Ta₂InC (Pbca)
functional: ML-r²SCAN
Debye temperature: 359 K